Surrogate-model predictions

P63mc BeO(11-20) on F-43m NbRuSb(110) / ML-estimated r²SCAN+rVV10 / ideal work of separation 0.71 J/m^2
AlB2-type YSi₂(112̄0) on TaO₂(110) / ML-estimated r²SCAN+rVV10 / ideal work of separation 1.47 J/m^2
Pd₂₀Te₇(112̄0) on Bi(0001) / ML-estimated r²SCAN+rVV10 / ideal work of separation 1.08 J/m^2
NdZn(111) on LaZn₅(0001) / ML-estimated r²SCAN+rVV10 / ideal work of separation 2.78 J/m^2
Bi(011̄2) on Cu₃Au(100) / ML-estimated r²SCAN+rVV10 / ideal work of separation 2 J/m^2
TiB(001) on RbAu(110) / ML-estimated r²SCAN+rVV10 (remark: this method failed a lab check: work of separation) / ideal work of separation 1.55 J/m^2
P63/mmc Ru(0001) on P63/mmc LiO(0001) / ML-estimated r²SCAN+rVV10 (remark: this method failed a lab check: work of separation) / ideal work of separation 0.99 J/m^2
PaN(111) on PtAl(111) / ML-estimated r²SCAN+rVV10 / ideal work of separation 4.44 J/m^2
Ni₃Si(100) on Bi(011̄5) / ML-estimated r²SCAN+rVV10 / ideal work of separation 2.27 J/m^2
Sc(0001) coating on Ti-terminated Ti₅Si₃(0001) / ML-estimated r²SCAN+rVV10 (remark: this method has passed no lab check, and failed one on pairs that react) / ideal work of separation 2.85 J/m^2
YNi₂(100) on GaF₃(011̄2) / ML-estimated r²SCAN+rVV10 (remark: this method failed a lab check: work of separation) / ideal work of separation 3.09 J/m^2
Pmmn Cu3Al(001) on P63/mmc Hf2S(0001) / ML-estimated r²SCAN+rVV10 / ideal work of separation 3.65 J/m^2
Ni₃S₂(101̄1) on Au₂O₃(110) / ML-estimated r²SCAN+rVV10 (remark: this method failed a lab check: work of separation) / ideal work of separation 2.33 J/m^2
P4/mmm FePt(001) on P4/nmm HfSiS(001) / ML-estimated r²SCAN+rVV10 / ideal work of separation 2.12 J/m^2
I4/mmm WSi2(110) on P63/mmc TaS2(0001) / ML-estimated r²SCAN+rVV10 / ideal work of separation 1.41 J/m^2
Ba(110) coating on Pd₂Si(0001) / ML-estimated r²SCAN+rVV10 (remark: this method has passed no lab check, and failed one on pairs that react) / ideal work of separation 2.02 J/m^2